All results below come from a machine-learned surrogate that estimates what the named method would give; none is a calculation or measurement. Some random noise has been added.

Method: estimated r2SCAN meta-GGA; property: impurity-modified work of separation; structure: the interface between Fe(110) and caesium chloride-structured RuSi(110) containing 4.2e14 fluorine atoms per square centimetre (remark: not checked against measurements); value: 2.36 J/m2.
Based on estimated r2SCAN meta-GGA, the film-substrate work of separation (including relaxation, with the impurity remaining on the surface where it is more stable) for Cr(110) in contact with Ta-terminated TaN(0001) (tungsten carbide type) across an interface containing silicon impurities at 1.0e15 cm⁻² (remark: not checked against measurements) is estimated at about 4.2 J/m2.
What does estimated r²SCAN+rVV10 give for the relaxed work of separation (impurity left on the energetically preferred surface) of Nb(110) in contact with scheelite-structured LiYF4(101) across an interface containing chlorine impurities at 1.3e15 cm⁻² (remark: this method failed a lab check: a work of adhesion's change between two substrates)? about 0.5 J/m2.
This section concerns Cd(0001) in contact with Al-terminated aluminium diboride-structured AlB2(0001) across an interface containing nitrogen at a dose of 7.4e14 cm^-2 (remark: this method has passed no lab check, and failed one on pairs that react), whose separation energy per unit area (after relaxation, impurity kept on the side that minimizes the energy) in estimated r²SCAN+rVV10 is 0.9 J/m2.
Method: estimated r2SCAN meta-GGA; property: relaxed separation work; structure: an overlayer of NiAl(110) on Y-terminated aluminium diboride-structured YB2(11-21) with 9.1 atoms of nitrogen per square nanometre at the buried interface (remark: not checked against measurements); value: 1.1 J/m2.
For an overlayer of Sr(111) on anti-CdI2-structured Ta2C(01-11) with 0.78 ML of carbon at the buried interface (remark: this method has passed no lab check, and failed one on pairs that react), we find the estimated r²SCAN+rVV10 relaxed film-substrate work of separation to be 2.72 J/m2.
In this work, the film-substrate work of separation (including relaxation, with the impurity remaining on the surface where it is more stable) for Ce(111) on TiSi2(111) (C54 type) with 3/4 ML of sulfur where the two meet (remark: this method has passed no lab check, and failed one on pairs that react) at the estimated r²SCAN+rVV10 level is 2.1 J/m2.
We report the estimated r2SCAN meta-GGA interfacial work of separation (both surfaces relaxed, impurity retained by the one that binds it more strongly) for Cu3Au(111) on Al-terminated 211 MAX-structured Ti2AlN(0001) with 10.1 phosphorus atoms per square nanometre where the two meet (remark: not checked against measurements) as 1.32 J/m2.
The estimated r2SCAN meta-GGA impurity-modified work of separation for the Co(0001)/X2 oxyorthosilicate-structured Y2SiO5(001) interface with magnesium at an areal density of 13.5 nm^-2 (remark: not checked against measurements) is 1.0 J/m2.
